| compound | method | remark | work of separation [J/m²] |
|---|---|---|---|
| film of tetragonal Ti₅Si₄(001) on monoclinic BaBiO₃(001) | ML-r2SCAN+rVV10 | this method failed a lab check | 3.80 |
| film of γ-Sr₂GeSe₄(010) on cubic Si(110) | ML-r2SCAN+rVV10 | this method failed a lab check | 0.89 |
| film of orthorhombic SiS₂(010) on cubic NaBr(100) | ML-r2SCAN+rVV10 | this method failed a lab check | 0.16 |
| film of orthorhombic Rb₂S₃(010) on TiO₂(112) [I4₁/amd] | ML-r2SCAN+rVV10 | this method failed a lab check | 0.56 |
| film of hexagonal CaIn₂P₂(0001) on eulytite-type Bi₄Ge₃O₁₂(110) | ML-r2SCAN+rVV10 | this method failed a lab check | 1.50 |
| film of tetragonal AgAlSe₂(101) on zinc-blende AlSb(110) | ML-r2SCAN+rVV10 | this method failed a lab check | 0.66 |
| film of hexagonal Pm(0001) on rocksaline MgMoN₂(0001) | ML-r2SCAN+rVV10 | this method failed a lab check | 2.50 |
| film of hexagonal BeO(10-10) on palmierite-type Sr₃V₂O₈(0001) | ML-r2SCAN+rVV10 | this method failed a lab check | 1.06 |
| film of cubic SrF₂(111) on tetragonal Ca₄Sb₂O(001) | ML-r2SCAN+rVV10 | this method failed a lab check | 0.53 |
| R-3c TeO3(01-12) on Fm-3m LiBr(100) | ML-r2SCAN+rVV10 | this method failed a lab check | 0.95 |
| film of hexagonal Sr(0001) on rhombohedral KYS₂(10-11) | ML-r2SCAN+rVV10 | this method failed a lab check | 0.58 |
| film of cubic PbS(111) on hexagonal CdSe(0001)B | ML-r2SCAN+rVV10 | this method failed a lab check | 0.62 |
| film of tetragonal AlInP₂(100) [zincblende (110)] on orthorhombic Y₄C₅(110) | ML-r2SCAN+rVV10 | this method failed a lab check | 1.57 |
| film of orthorhombic NbB(001) on cubic Ni₃Ge(110) | ML-r2SCAN+rVV10 | this method failed a lab check | 5.18 |
| R-3m CdCl2(0001) on Pmc21 AlGaN2(100) [wurtzite (11-20)] | ML-r2SCAN+rVV10 | this method failed a lab check | 0.32 |
| film of monoclinic Sb₂AsS₂(20-1) on tetragonal ZnP₂(001) | ML-r2SCAN+rVV10 | this method failed a lab check | 0.49 |
| film of cubic ZrC(100) on cubic TbNiSb(110) | ML-r2SCAN+rVV10 | this method failed a lab check | 1.77 |
| film of orthorhombic SrCaGe(100) on bcc W(100) | ML-r2SCAN+rVV10 | this method failed a lab check | 2.16 |
| film of orthorhombic BaTiO₃(010) on defect chalcopyrite ZnIn₂Se₄(100) | ML-r2SCAN+rVV10 | this method failed a lab check | 0.50 |
| film of rhombohedral BaGeF₆(10-10) on tetragonal Ca₄Sb₂O(001) | ML-r2SCAN+rVV10 | this method failed a lab check | 0.48 |
| film of rhombohedral Bi(01-12) on tetragonal Ca₄Sb₂O(001) | ML-r2SCAN+rVV10 | this method failed a lab check | 0.53 |
| P6/mmm BaAg5(11-21) on Pnma SrCO3(101) | ML-r2SCAN+rVV10 | this method failed a lab check | 0.59 |
| film of orthorhombic Cr₃C₂(101) on cubic Ge(110), lattice match 2 | ML-r2SCAN+rVV10 | this method failed a lab check | 2.89 |
| P4mm PbTiO3(100) on Pnma LaFeO3(100) | ML-r2SCAN+rVV10 | this method failed a lab check | 1.94 |
| film of orthorhombic Sc₂S₃(001) on triclinic HfZrO₄(101) [baddeleyite (-101)] | ML-r2SCAN+rVV10 | this method failed a lab check | 1.45 |
| film of cubic Y₂O₃(110) on rhombohedral Al₂O₃(01-12), lattice match 2 | ML-r2SCAN+rVV10 | this method failed a lab check | 1.86 |
| film of marcasite-type CuSe₂(010) on monoclinic Y₂GeO₅(20-1) | ML-r2SCAN+rVV10 | this method failed a lab check | 0.52 |
| film of β-Mo₂N(001) on rock-salt TbN(100) | ML-r2SCAN+rVV10 | this method failed a lab check | 2.00 |
| film of hexagonal MnSb(10-10) on hexagonal Ru(0001) | ML-r2SCAN+rVV10 | this method failed a lab check | 2.69 |
| film of trigonal SrMg₂As₂(0001) on tetragonal AgInS₂(101) | ML-r2SCAN+rVV10 | this method failed a lab check | 0.85 |
| film of olivine-type Ca₂GeO₄(101) on orthorhombic PtGe(001), lattice match 2 | ML-r2SCAN+rVV10 | this method failed a lab check | 1.33 |
| film of tetragonal CdAs₂(100) on orthorhombic ScAlO₃(100) | ML-r2SCAN+rVV10 | this method failed a lab check | 0.72 |